Machine-learning estimates, not calculations

We ran ML-r²SCAN+rVV10 on RuO$_2$(101) [P4$_2$/mnm] on Ti$_8$C$_5$(0001) [R$\bar{3}$m] and found that its work per unit area to separate the interface into two free surfaces is 5.99 J/m^2.
When W$_5$Si$_3$(110) [I4/mcm] on Pt$_3$Ge$_2$(100) [Pnma] is calculated with ML-r²SCAN+rVV10, the work per unit area to separate the interface into two free surfaces is 4.19 J/m^2.
When Pnnm NiSb2(010) on Fm-3m Li3Sb(110) is calculated with ML-r²SCAN+rVV10 (remark: this method failed a lab check: work of separation), the work per unit area to separate the interface into two free surfaces is 0.91 J/m^2.
We ran ML-r²SCAN+rVV10 on Pd$_7$Se$_4$(010) [P2$_1$2$_1$2] on NiGe(011) [Pnma] and found that its work per unit area to separate the interface into two free surfaces is 2.39 J/m^2.
We ran ML-r²SCAN+rVV10 on NdAlO$_3$(01$\bar{1}$2) [R$\bar{3}$c] on Sb$_2$S$_3$(100) [Pnma] and found that its work per unit area to separate the interface into two free surfaces is 0.72 J/m^2.
We ran ML-r²SCAN+rVV10 on AgGaS$_2$(101) [I$\bar{4}$2d] on K$_2$MgH$_4$(001) [I4/mmm] and found that its work per unit area to separate the interface into two free surfaces is 0.53 J/m^2.
We ran ML-r²SCAN+rVV10 on VN(100) [Fm$\bar{3}$m] on NaTmS$_2$(0001) [R$\bar{3}$m] (remark: this method failed a lab check: work of separation) and found that its work per unit area to separate the interface into two free surfaces is 0.38 J/m^2.
We ran ML-r²SCAN+rVV10 on TiB$_2$(10$\bar{1}$2) [P6/mmm] on Co(111) [Fm$\bar{3}$m] and found that its work per unit area to separate the interface into two free surfaces is 4.32 J/m^2.
We ran ML-r²SCAN+rVV10 on ZrN(100) [Fm$\bar{3}$m] on Bi$_2$Ru$_2$O$_7$(100) [Fd$\bar{3}$m] and found that its work per unit area to separate the interface into two free surfaces is 2.99 J/m^2.
We ran ML-r²SCAN+rVV10 on TiSi$_2$(111) [Fddd] on Sb$_2$Te$_3$(0001) [R$\bar{3}$m] (remark: this method failed a lab check: work of separation) and found that its work per unit area to separate the interface into two free surfaces is 0.54 J/m^2.
We ran ML-r²SCAN+rVV10 on the Li(110)–Ga$_2$O$_3$(11$\bar{2}$0) (corundum type) interface (remark: this method failed a lab check: a work of adhesion's change between two substrates) and found that its reversible work per unit area to separate the interface into two free surfaces is 2.48 J/m^2.
When ThRh$_3$(100) [Pm$\bar{3}$m] on LaH$_2$(111) [Fm$\bar{3}$m] is calculated with ML-r²SCAN+rVV10, the work per unit area to separate the interface into two free surfaces is 3.52 J/m^2.
We ran ML-r²SCAN+rVV10 on Ga$_2$O$_3$(100) [C2/m] on Ba$_2$ZrO$_4$(001) [I4/mmm] and found that its work per unit area to separate the interface into two free surfaces is 0.92 J/m^2.
We ran ML-r²SCAN+rVV10 on Ti$_2$GaC(0001) [P6$_3$/mmc] on Nb$_3$Te(110) [Pm$\bar{3}$n] and found that its work per unit area to separate the interface into two free surfaces is 3.99 J/m^2.
When the CoAl(110)–rock salt-type TaC(001) interface is calculated with ML-r²SCAN+rVV10 (remark: this method has passed no lab check, and failed one on pairs that react), the reversible work per unit area to separate the interface into two free surfaces is 2.84 J/m^2.
We ran ML-r²SCAN+rVV10 on Zr$_2$Si(101) [I4/mcm] on HfRu(100) [Pm$\bar{3}$m] and found that its work per unit area to separate the interface into two free surfaces is 4.91 J/m^2.
We ran ML-r²SCAN+rVV10 on Zr(10$\bar{1}$0) [P6$_3$/mmc] on Nb$_3$S$_4$(10$\bar{1}$0) [P6$_3$/m] and found that its work per unit area to separate the interface into two free surfaces is 2.58 J/m^2.
We ran ML-r²SCAN+rVV10 on Re(0001) [P6$_3$/mmc] on Rh$_2$P(111) [Fm$\bar{3}$m] and found that its work per unit area to separate the interface into two free surfaces is 3.57 J/m^2.
We ran ML-r²SCAN+rVV10 on LiCl(100) [Fm$\bar{3}$m] on Bi$_2$GeTe$_4$(0001) [R$\bar{3}$m] and found that its work per unit area to separate the interface into two free surfaces is 0.22 J/m^2.
We ran ML-r²SCAN+rVV10 on Fm-3m Pb(111) on Cmcm YSi(001) and found that its work per unit area to separate the interface into two free surfaces is 1.3 J/m^2.
We ran ML-r²SCAN+rVV10 on V$_5$Si$_3$(101) [I4/mcm] on YPt$_2$(111) [Fd$\bar{3}$m] and found that its work per unit area to separate the interface into two free surfaces is 3.98 J/m^2.
When PbTiO$_3$(100) [P4mm] on ZnSe(110) [F$\bar{4}$3m] is calculated with ML-r²SCAN+rVV10, the work per unit area to separate the interface into two free surfaces is 0.58 J/m^2.
We ran ML-r²SCAN+rVV10 on Pmmn Cu3Sn(001) on I-42d MgSiAs2(110) (remark: this method failed a lab check: work of separation) and found that its work per unit area to separate the interface into two free surfaces is 1.15 J/m^2.
We ran ML-r²SCAN+rVV10 on P42/mnm TaO2(100) on Imm2 Cu2SnTe3(101) and found that its work per unit area to separate the interface into two free surfaces is 0.43 J/m^2.